Surrogate-model predictions

Calculations on the C$_{\mathrm{Be}}$-Re$_{\mathrm{Be}}$ associate in wurtzite beryllium oxide with ML-predicted HSE06 (remark: shallow levels aren't counted) yield a transition level ε(3+/+) measured from the VBM of 3.93 eV.

Calculations on the Fe$_{\mathrm{Al}}$-Y$_{\mathrm{Al}}$ associate in alpha-alumina in R$\bar{3}$c, No. 167 with surrogate HSE06 yield a binding energy of the complex (E$_{F}$ at midgap, > 0 is attractive) of 0.17 eV.

Calculations on the F$_{\mathrm{i}}$-Ni$_{\mathrm{i}}$ associate in B4 zinc oxide with ML-estimated HSE06 (remark: shallow levels aren't counted) yield a transition level ε(+/0) measured from the VBM of 1.47 eV.

Calculations on the I$_{\mathrm{O}}$-Zr$_{\mathrm{Y}}$ associate in cubic yttrium oxide with surrogate HSE06 (remark: shallow levels aren't counted) yield an acceptor ionization energy (0/−) of 5.29 eV.